Estimates, from a fitted model

Columns: ML-estimated bulk modulus [GPa]; ML-estimated hardness [GPa]; ML-estimated Young modulus [GPa]; ML-estimated θ_D [kelvin]
NbN0.7952C0.1988 = 306 19.0 426 484
Er2TaTi2VO12 = 153 7.2 163 437
cubic Mo3Sb6.08Te0.92 [Im-3m, cubic] = 112 4.59 153 278
Ca(RuSb3)4 skutterudite = 99 4.88 125 269
Be-Os compound BeOs3 = 351 10.4 427 393
europium carbide (EuC) = 52 3.76 68 237
Hf6N8Ti6Zr3 = 187 10.8 278 434
GaPb2I7 = 13.5 0.65 16.8 103
Na6Zn2Sn3Cl22 = 14.7 0.74 16.0 175
Y3Ge12Mo2Rh20 = 191 8.2 212 349
strontium manganese rhenium selenide (Sr2MnReSe6) = 50.0 2.25 53 197
Ba3Ti5Zn11N16 = 121 9.7 173 440
lead chloride (PbCl) = 26.6 0.351 22.4 123
tantalum titanium palladium fluoride (Ta3TiPdF21) = 17.3 2.63 32.1 220
cobalt ruthenium rhodium oxide (Co4Ru1.7Rh0.3O9) = 178 8.6 157 438
Nb-Mo-W compound Nb11MoW4 = 212 3.83 167 306
MoN2 = 333 23.9 459 745
PrCoAsO0.99F0.01 = 102 6.0 133 339
FeO6ReSr2 = 174 9.1 160 404
rhombohedral Bi2Te1.75Se1.15O0.04 [R-3m, rhombohedral] = 40.4 0.98 49.2 165
Rh-Co-Eu compound Rh2CoEu = 133 3.10 123 219
BaRu0.95Bi0.05O3 = 126 7.9 126 343
Yb-Ni-In compound Yb11Ni4In9 = 56 2.35 72 199
Ho-Tb-Ni-Bi compound Ho0.04Tb0.96Ni0.74Bi1.9 = 76 2.04 79 185